These calculated values have been blurred a little, so none is exact

Within approximate HSE, Sc on Hf's site next to Sr on Hf's site in HfO2 [Pca21] is found to have an E_bind for (Sc_Hf-Sr_Hf)′ formed from Sc_Hf′ + Sr_Hf× (positive if bound) of 0.56 eV.